Estimated by a model fitted to DFT

{"compound": "TiRu (111) [Pm-3m]/InGaO₃ (0001) [P6₃/mmc] interface", "method": "ML-predicted r²SCAN+rVV10", "remark": "this method failed a lab check: work of separation", "work of separation (WoS) [J/m2]": 2.6}
{"compound": "Ru₂B₃ (10-10) [P6₃/mmc]/Ag (110) [Fm-3m] interface", "method": "ML-predicted r²SCAN+rVV10", "work of separation (WoS) [J/m2]": 2.7}
{"compound": "YP (100) [Fm-3m]/Ru (10-11) [P6₃/mmc] interface", "method": "ML-predicted r²SCAN+rVV10", "work of separation (WoS) [J/m2]": 2.8}
{"compound": "Sb(0001) on YPO4(100) (zircon structure)", "method": "ML-predicted r²SCAN+rVV10", "remark": "this method failed a lab check: a work of adhesion's change between two substrates", "interfacial cleavage energy [J/m2]": 0.3}
{"compound": "Im-3m Nb(100) on P41212 TeO2(101)", "method": "ML-predicted r²SCAN+rVV10", "remark": "this method failed a lab check: work of separation", "work of separation (WoS) [J/m2]": 3.6}
{"compound": "Pt₂Te₃ (0001) [R-3m]/ZrC (100) [Fm-3m] interface", "method": "ML-predicted r²SCAN+rVV10", "work of separation (WoS) [J/m2]": 0.8}
{"compound": "I4/mcm Zr2Ni(101) on Pm-3n W(110)", "method": "ML-predicted r²SCAN+rVV10", "work of separation (WoS) [J/m2]": 4.6}
{"compound": "CoAl(110) on GeO2(101) (rutile structure)", "method": "ML-predicted r²SCAN+rVV10", "remark": "this method failed a lab check: a work of adhesion's change between two substrates", "interfacial cleavage energy [J/m2]": 2.3}
{"compound": "LaOBr (001) with a TiN (001) overlayer", "method": "ML-predicted r²SCAN+rVV10", "remark": "this method failed a lab check: a work of adhesion's change between two substrates", "interfacial cleavage energy [J/m2]": 0.4}
{"compound": "P4/mmm FePd(101) on I4/mcm V5Si3(110)", "method": "ML-predicted r²SCAN+rVV10", "work of separation (WoS) [J/m2]": 4.1}
{"compound": "TaB (111) with a Zr (0001) overlayer", "method": "ML-predicted r²SCAN+rVV10", "remark": "this method has passed no lab check, and failed one on pairs that react", "interfacial cleavage energy [J/m2]": 4.7}
{"compound": "YOF (0001) [R-3m]/LuNbO₄ (22-1) [C2/c] interface", "method": "ML-predicted r²SCAN+rVV10", "work of separation (WoS) [J/m2]": 1.3}
{"compound": "P-6m2 TaN(10-10) on P4/mbm Mo3B2(100)", "method": "ML-predicted r²SCAN+rVV10", "work of separation (WoS) [J/m2]": 2.8}
{"compound": "FePd (001) [P4/mmm]/NdRhO₃ (100) [Pnma] interface", "method": "ML-predicted r²SCAN+rVV10", "remark": "this method failed a lab check: work of separation", "work of separation (WoS) [J/m2]": 3.8}
{"compound": "Cu₂SnTe₃ (010) [Imm2]/Co₂B (211) [I4/mcm] interface", "method": "ML-predicted r²SCAN+rVV10", "work of separation (WoS) [J/m2]": 1.8}
{"compound": "CdAs₂O₆ (10-11) [P-31m]/BAsO₄ (100) [I-4] interface", "method": "ML-predicted r²SCAN+rVV10", "work of separation (WoS) [J/m2]": 0.3}
{"compound": "ScGe (001) [Cmcm]/CaZn₂P₂ (10-11) [P-3m1] interface", "method": "ML-predicted r²SCAN+rVV10", "remark": "this method failed a lab check: work of separation", "work of separation (WoS) [J/m2]": 1.1}
{"compound": "P-3m1 TiTe2(0001) on Fd-3m YNi2(111)", "method": "ML-predicted r²SCAN+rVV10", "work of separation (WoS) [J/m2]": 1.9}
{"compound": "BaSiF₆ (10-10) [R-3m]/ZrO₂ (001) [P4₂/nmc] interface", "method": "ML-predicted r²SCAN+rVV10", "work of separation (WoS) [J/m2]": 0.5}
{"compound": "Hf₂Ge (112) [I4/mcm]/YZn (100) [Pm-3m] interface", "method": "ML-predicted r²SCAN+rVV10", "work of separation (WoS) [J/m2]": 2.9}
{"compound": "Cmcm FeAl6(111) on I4/m Ti5Te4(100)", "method": "ML-predicted r²SCAN+rVV10", "work of separation (WoS) [J/m2]": 0.6}
{"compound": "ScSb (100) [Fm-3m]/CoB (110) [Pnma] interface", "method": "ML-predicted r²SCAN+rVV10", "work of separation (WoS) [J/m2]": 2.3}
{"compound": "PdSi (011) [Pnma]/LaCuO₃ (01-12) [R-3c] interface", "method": "ML-predicted r²SCAN+rVV10", "work of separation (WoS) [J/m2]": 4.2}
{"compound": "Ti₅Al₂C₃ (0001) [R-3m]/Al (100) [Fm-3m] interface", "method": "ML-predicted r²SCAN+rVV10", "work of separation (WoS) [J/m2]": 3.9}